These calculated values have been blurred a little, so none is exact

Task: estimate the approximate HSE result for Y on Hf's site next to a vacancy of O in monoclinic HfO2 in P21/c.
Answer: binding energy (positive if they attract) (Y_Hf(-1) + v_O(0) → Y_Hf–v_O(-1)) 0.26 eV